| formula | symmetry | theory | bulk modulus B_0 [GPa] |
|---|---|---|---|
| Zn6Sn3As8 | P-4m2 | ML-DFT (r2SCAN) | 64 |
| Y34GeRu21Se12 | I4/mmm | ML-DFT (r2SCAN) | 91 |
| C₂N₃Ti₈ | Pbcn, no. 60 | ML-DFT-PBEsol | 215 |
| Al₃B₄LaO₁₂ | R32, no. 155 | ML-DFT (r2SCAN) | 199 |
| Ni2O3·5H2O | C2 | ML-r2SCAN+U+rVV10 | 50.3 |
| Cu₂₆Pt₉Sr | P4₂/mnm, no. 136 | ML-DFT (r2SCAN) | 171 |
| AlNi₅Zn₂ | I4/mmm, no. 139 | ML-DFT (r2SCAN) | 184 |
| NaSe₂Tb | I4₁/amd, no. 141 | ML-r2SCAN+rVV10 | 48.8 |
| NiPdSi₂ | P6₃/mmc, no. 194 | ML-DFT (r2SCAN) | 177 |
| CuGa₂Mg₂Sc₃ | P3̄m1, no. 164 | ML-r2SCAN+rVV10 | 73 |
| LaMg2Sn2 | P4/mmm | ML-DFT (r2SCAN) | 54 |
| Li₃Mg | Pmm2, no. 25 | ML-DFT (r2SCAN) | 18.8 |
| Co₂Mg₃ | P4₁32, no. 213 | ML-DFT (r2SCAN) | 73 |
| Dy3Y3AlGeC2 | R-3m | ML-r2SCAN+rVV10 | 81 |
| AlGe₁₂NbTaW₉ | Cmcm, no. 63 | ML-DFT (r2SCAN) | 210 |
| FeCuAlAg | F-43m | ML-DFT-PBEsol | 145 |
| CCl₂W₂ | P3̄m1, no. 164 | ML-r2SCAN+rVV10 | 69 |
| NiV₃Zr₂ | P4̄3n, no. 218 | ML-DFT (r2SCAN) | 143 |
| Sr3CaMgSi2N6 | Cc | ML-DFT (r2SCAN) | 99 |
| Sc6SnSbO2 | P63/mmc | ML-DFT (r2SCAN) | 102 |
| PrBr3 | P63/m | ML-r2SCAN+rVV10 | 33.0 |
| CaFO₄SiV | C2/c, no. 15 | ML-r2SCAN+U+rVV10 | 131 |
| InO₃Sb | P3̄1m, no. 162 | ML-DFT (r2SCAN) | 35.0 |
| Be₃O₄Zn | Imma, no. 74 | ML-DFT (r2SCAN) | 206 |